Crystal  Symmetry  Case  Theory  Lattice thermal conductivity κ_L [W/(m·K)]
GeS  Pca2₁  at 300 K  ML-r2SCAN+rVV10  6
ZnGeO₂  P1  at 300 K  ML-r2SCAN+U  3.0
SrY₂CuMoS₈  P4₂nm  at 300 K  ML-r2SCAN meta-GGA  1.0
FeSi₃As₂  P1  at 300 K  ML-r2SCAN meta-GGA  23
Sn3GeSe4  Pm  at 300 K  ML-r2SCAN+rVV10  1.8
ZnBeSe₂  Cm  at 300 K  ML-r2SCAN meta-GGA  17
Bi₃WO₆(BO₃)  P1̄  at 300 K  ML-r2SCAN meta-GGA  1.3
Sr₃P₄O₁₃  P1̄  at 300 K  ML-r2SCAN meta-GGA  0.9
BSeF  P3m1  at 300 K  ML-r2SCAN+rVV10  16
Rb₂TiSi₃O₉  P6₃/m  at 300 K  ML-r2SCAN meta-GGA  2.4
BiLuSe₃  R3m  at 300 K  ML-r2SCAN+rVV10  3.0
AgZnInF6  P-31c  at 300 K  ML-r2SCAN meta-GGA  1.3
NaFeAgCl₄  Pnma  at 300 K  ML-r2SCAN+U  0.7
SrHg₂Cd₂Te₅  I4̄m2  at 300 K  ML-r2SCAN+rVV10  0.4
Rb₂LiAl₃F₁₂  R3̄m  at 300 K  ML-r2SCAN meta-GGA  1.9
Y3MoO6(BO3)  P63  at 300 K  ML-r2SCAN meta-GGA  2.3
CoSbS  P2₁3  at 300 K  ML-r2SCAN meta-GGA  16
Ra₂Ga₆Si₃Se₆S₁₅  P1̄  at 300 K  ML-r2SCAN+rVV10  0.9
KEu(SO₄)₂·H₂O  P2₁/c  at 300 K  ML-r2SCAN meta-GGA  1.1
GdB3O6  C2/m  at 300 K  ML-r2SCAN meta-GGA  5
apatite-type Ca₅(AsO₄)₃F  -  at 300 K  ML-r2SCAN meta-GGA  1.2
KPrS₂  R3̄m  at 300 K  ML-r2SCAN+rVV10  4
La₃AgSiTe₇  P6₃  at 300 K  ML-r2SCAN meta-GGA  1.1
HgRuTeO₆  P312  at 300 K  ML-r2SCAN meta-GGA  5